{"compound": "two-layer Sr₂CoO₂Br₂", "method": "ML-r2SCAN+rVV10", "remark": "this method failed a lab check", "separation energy per unit area [J/m2]": 0.33}
{"compound": "KNdTi2O6", "space_group": "Pmc21", "system": "at 300 K", "method": "ML-DFT (r2SCAN)", "lattice thermal conductivity κl in the absence of isotopic disorder [W/m·K]": 4}
{"compound": "cubic niobium iridium antimonide (Nb₆IrSb)", "space_group": "Pm3̄, No. 200", "method": "ML-DFT (r2SCAN)", "formation energy per atom [eV atom⁻¹]": -0.3}
{"compound": "monoclinic Lu₂BAlO₆", "space_group": "P2₁/c, No. 14", "method": "ML-hybrid DFT (HSE06)", "electronic part of the relative permittivity (εel)": 3.7}
{"compound": "Y₃Ca/amorphous silica", "method": "ML-DFT (r2SCAN)", "remark": "a learned potential made the glass", "unrelaxed interfacial separation energy per unit area [J/m2]": 3.4}
{"compound": "monoclinic calcium tin oxide (Ca₂Sn₃O₈)", "space_group": "C2/m, No. 12", "system": "(100)-oriented surface, from the bulk band edges", "method": "ML-hybrid DFT (HSE06)", "IP [eV]": 5.2}
{"compound": "rhombohedral antimony (Sb)", "space_group": "R3̄m, No. 166", "system": "single tin impurity atom", "method": "ML-r2SCAN+rVV10", "solution energy relative to the elemental solute [eV]": 0.1}
{"compound": "(P,Sc)Ox-inserted amorphous SiO₂/HfO₂ (inserted cations: 50% P, 50% Sc)", "method": "ML-DFT (r2SCAN)", "remark": "a learned potential made the glass; this method failed a lab check; the HfO2 is largely crystalline", "ΔVt [V]": -0.28}
{"compound": "CdSnSbP", "space_group": "Cc", "system": "Se on Sb's site, in the growth that favours it most", "method": "ML-r2SCAN+rVV10 with HSE06 band edges", "remark": "further charges may be stable", "energy of defect formation with the Fermi level at the gap centre [eV]": 0.9}
{"compound": "tetragonal Cd₂SnP₂Se", "space_group": "I4̄m2, No. 119", "system": "silicon replacing phosphorus (Si_P)", "method": "an ML model of the study of a defect (r2SCAN, against HSE06's band edges)", "remark": "further charges may be stable", "formation energy of the defect with the Fermi level at mid-gap, under growth conditions that favour it [eV]": 1.8}
{"compound": "Sr2NiTeO6", "space_group": "Fm-3m", "system": "(110) surface, from the bulk band edges", "method": "ML-hybrid DFT (HSE06)", "IP [eV]": 7.5}
{"compound": "monoclinic Cs₃VO₃Te", "space_group": "P2₁/m, No. 11", "system": "hydrogen in an interstitial position (Hᵢ)", "method": "ML-hybrid DFT (HSE06)", "remark": "further charges may be stable", "(0/+) donor level above the valence band [eV]": 1.7}
{"compound": "hexagonal intermetallic Re₃Ir(0001)", "space_group": "P6₃/mmc, No. 194", "method": "ML-DFT (r2SCAN)", "work function [eV]": 5.0}
{"compound": "tetragonal Nd₂Co₂O₃Se₂", "space_group": "I4/mmm, No. 139", "system": "at 300 kelvin", "method": "ML-DFT (r2SCAN)", "lattice thermal conductivity κl in the absence of isotopic disorder [W/m·K]": 4}
{"compound": "cubic intermetallic Mn₂Al₃Zn₂Cu", "space_group": "Fm3̄m, No. 225", "method": "ML-DFT (r2SCAN)", "ρ(300 K) [micro-ohm cm]": 18}
{"compound": "W(110) on ZnO(11−20) (wurtzite structure)", "method": "ML-r2SCAN+rVV10 with HSE06 band edges", "n-type Schottky barrier height [eV]": -0.2}